These calculated values have been blurred a little, so none is exact.

With exchange and correlation described by approximate r²SCAN, the ΔE (main interface site → interfacial interstitial site) for interstitial F at the Si0.75Ge0.25/Si(110) interface (areal density 1.19 × 10¹⁴ cm⁻²) (remark: the alloy is an ordered stand-in) is 0.01 eV.
The approximate r2SCAN+rVV10 with HSE06 band edges number for the valence-band offset (Mo0.75W0.25Se2 minus WSeS) of WSeS/W0.25Mo0.75Se2 bilayer (remark: this method failed a lab check: barrier for holes) is about 0.3 eV.
For a-Ti0.33Si0.67/Si (contact sample 2, dopant: S_Si, plane 1, site 1, NN: 4 Si), the approximate r2SCAN (VASP, relaxed) segregation energy with respect to a bulk site is -1.80 eV.
Going by approximate r²SCAN, the interfacial segregation energy relative to bulk In0.25Ga0.75As for the In0.25Ga0.75As/GaAs(001) heterojunction with an interfacial H interstitial (areal density 1.56 × 10¹⁴ cm⁻²) should be about 0.04 eV.
When a zinc divacancy (v_Zn–v_Zn) in zinc-blende ZnS (F-43m) (remark: v_Zn–v_Zn can rearrange into a lower defect) is treated with approximate HSE, the metastable transition level ε(2−/−) measured down from the CBM is about 2.30 eV.
This section concerns C on Si's site next to interstitial F in diamond cubic Si (Fd-3m), whose complex binding energy (positive = bound) for EF at the VBM in approximate HSE is about 0.8 eV.
Based on approximate r²SCAN, the diffusion activation energy for vacancy-assisted diffusion of substitutional vanadium on Ag sites in fcc Ag is estimated at about 1.60 eV.
Approximate r2SCAN+rVV10 with HSE06 band edges predicts the conduction-band offset (PbTiO3 minus Al2O3) for P4mm PbTiO3(100) on C2/m Al2O3(100) to be -3.0 eV.
According to approximate r2SCAN+rVV10 with HSE06 band edges, the valence-band offset (PtSTe minus ScOBr) for ScOBr/PtSTe bilayer (remark: this method failed a lab check: barrier for holes) equals about 3.37 eV.
